Formula; Space group; System; Functional; Remark; Result
a-Si₀.₅₁Al₀.₄₉O₁.₀₂₉N₀.₄₈₄; -; -; ML-r²SCAN; a learned potential made the glass; predicted gap with tail states 3.53 eV
tetragonal ordered Sn₀.₅Si₀.₅O₂ (111); P4̄2₁m, tetragonal; -; ML-r²SCAN; -; surface energy 1.23 J/m²
Hf dissolved in Co (hcp) at 750 K; -; -; ML-r²SCAN; -; free energy of segregation to grain boundaries -0.67 eV
tetragonal Ti₈ZnPtAu; P4/mbm, tetragonal; -; ML-r²SCAN; -; plasma frequency 2.49 eV
amorphous Ga40As25Sn35; -; -; ML-r2SCAN+rVV10; a learned potential made the glass; formation energy 0.00 eV/atom
SiO₂/HfO₂ (amorphous, oxide dipole layer with Sr/V = 50/50); -; -; ML-r²SCAN; "a learned potential made the glass; this method failed a lab check; the HfO2 is largely crystalline"; threshold shift -0.622 V
orthorhombic bismuth oxyselenide; Pnnm, orthorhombic; V_Bi⁰, Bi-rich limit; ML-r²SCAN; -; formation energy 3.66 eV
SrSi/InAlAs₂(001) Schottky contact; -; -; ML-r²SCAN; -; interface energy -0.60 J/m²
PdSi/BAs(001) Schottky contact; -; -; ML-r²SCAN; -; interface energy 0.77 J/m²
ZrN(100) contact to 1L-GaTe; -; -; ML-r2SCAN+rVV10 with HSE06 band edges; this method failed a lab check; electron barrier 0.30 eV
orthorhombic GeTaTe₃; Pnma, orthorhombic; -; ML-r²SCAN; -; predicted band gap 0.00 eV
CdTe/HgₓCd₁₋ₓTe (x = 0.625) heterojunction grown on In₀.₇₅Al₀.₂₅Sb(110); -; -; ML-HSE06 with spin–orbit coupling; this method failed a lab check; electron barrier from the first layer into the second -0.74 eV
monoclinic ScCa₄In; C2/m, monoclinic; -; ML-HSE06; -; predicted band gap 0.00 eV
monoclinic Cr₃NiB₂Cl₁₇; C2/c, monoclinic; -; ML-HSE06; -; predicted band gap 2.98 eV
tetragonal Ca₂Y₅Ga₂₅Ag₃ (100); P4/mbm, tetragonal; -; ML-r²SCAN; -; work function 4.03 eV
Al0.625Ga0.375As0.875Sb0.125/Zn0.1875Mg0.8125S on GaAs(001); -; -; ML-HSE06 with spin–orbit coupling; this method failed a lab check; electron barrier from the first layer into the second 0.02 eV